Crystal	Space group	System	Method	Migration barrier [eV]
Ti₇Mg₂O₁₆	R3̄, No. 148	O diffusion via vacancies, ion charge: -2, path: the easiest	ML-r2SCAN on a learned potential's paths	0.91
GaLaO₃	P4₂/m, No. 84	La diffusion via vacancies, ion charge: 3, path: the easiest	ML-r2SCAN on a learned potential's paths	2.97
Sc₃AsN	Pnma, No. 62	N diffusion via vacancies, path: the easiest	ML-r2SCAN on a learned potential's paths	3.11
HfRaO₃	P4mm, No. 99	O diffusion via vacancies, ion charge: -2, path: the easiest	ML-r2SCAN on a learned potential's paths	0.72
S	P3₁21, No. 152	S diffusion via vacancies, path: the easiest	ML-HSE06 on a learned potential's paths	0.69
Tl₂Li₅	R3̄m, No. 166	Tl diffusion via vacancies, path: the easiest	ML-r2SCAN on a learned potential's paths	0.81
AlPd₅Se	P4/mmm, No. 123	Se interstitial migration, path: the easiest	ML-r2SCAN on a learned potential's paths	1.22
W₃Mg₂O₈	C2/m, No. 12	Mg interstitial migration, ion charge: 2, path: the easiest	ML-r2SCAN+rVV10 on a learned potential's paths	0.90
ZnSiP₂	I4̄2d, No. 122	Zn diffusion via vacancies, ion charge: 2, path: the easiest	ML-r2SCAN on a learned potential's paths	1.34
Ca₂OS	I4̄2d, No. 122	O diffusion via vacancies, ion charge: -2, path: the easiest	ML-HSE06 on a learned potential's paths	1.35
Ga₁₂Cu	Im3̄, No. 204	Ga interstitial migration, path: the easiest	ML-r2SCAN on a learned potential's paths	0.15
In₄NAs₃	P4̄3m, No. 215	In diffusion via vacancies, ion charge: 3, path: the easiest	ML-r2SCAN+rVV10 on a learned potential's paths	1.37